Machine-learning estimates, not calculations

Rh(111) deposited on LaPb3(111); ML-predicted r2SCAN+rVV10; work per unit area to separate the interface into two free surfaces 2.96 J m-2